Estimates for ideal, clean interfaces

When a rhombohedral Ca₂PI(0001)/hexagonal CdS(0001)A junction is calculated with ML-predicted r2SCAN+rVV10, the ideal work of separation (W_sep) is 1.06 J m⁻².
When a hexagonal Mg(10-10)/hexagonal PbI₂(0001) [4H polytype] junction is calculated with ML-predicted r2SCAN+rVV10 (remark: this method failed a lab check: work of separation), the ideal work of separation (W_sep) is 0.2 J m⁻².
We ran ML-predicted r2SCAN+rVV10 on a hexagonal MnAs(10-10)/L12 ScRh₃(100) junction and found that its ideal work of separation (W_sep) is 3.25 J m⁻².
We ran ML-predicted r2SCAN+rVV10 on F-43m AlP(111)A on P-6m2 GaSe(0001) and found that its ideal work of separation (W_sep) is 0.4 J m⁻².
When a monoclinic CuAl(10-1)/orthorhombic PdSi(101) junction is calculated with ML-predicted r2SCAN+rVV10, the ideal work of separation (W_sep) is 2.66 J m⁻².
When a cubic TiNiSn(100)/monoclinic Li₃TaO₄(001) junction is calculated with ML-predicted r2SCAN+rVV10, the ideal work of separation (W_sep) is 1.25 J m⁻².
When Im-3m Ta(111) on Fm-3m Co2MnSn(111) is calculated with ML-predicted r2SCAN+rVV10, the ideal work of separation (W_sep) is 5.09 J m⁻².
We ran ML-predicted r2SCAN+rVV10 on I4/m Nb5Se4(100) on Cmc21 ZrGeTe4(010) (remark: this method failed a lab check: work of separation) and found that its ideal work of separation (W_sep) is 0.19 J m⁻².